Within ML-r²SCAN, Ni5Pt2Cu in I4/mmm is found to have an interband contribution to ε$_{2}$ at 1 eV of 45.7.
Within ML-r²SCAN, MgGa12Al6 in R-3 is found to have an interband contribution to ε$_{2}$ at 1 eV of 102.
Ag$_{6}$Pd$_{5}$ in Immm was studied in ML-r²SCAN, where its interband contribution to ε$_{2}$ at 1 eV equals 22.3.
Within ML-r²SCAN, Hf$_{3}$InB$_{4}$Bi in P3m1 is found to have an interband contribution to ε$_{2}$ at 1 eV of 32.4.
CaAlZn$_{10}$Cu$_{4}$Ni$_{2}$ in R-3m was studied in ML-r²SCAN, where its interband contribution to ε$_{2}$ at 1 eV equals 44.9.
Sr$_{3}$AgZn$_{3}$ in Imm2 was studied in ML-r²SCAN, where its interband contribution to ε$_{2}$ at 1 eV equals 29.8.
Y$_{10}$Mn$_{8}$Al$_{2}$Ga$_{12}$Co$_{5}$Ni$_{3}$ in Amm2 was studied in ML-r²SCAN, where its interband contribution to ε$_{2}$ at 1 eV equals 33.0.
Mg2Bi9Al in P4/mmm was studied in ML-r²SCAN, where its interband contribution to ε$_{2}$ at 1 eV equals 57.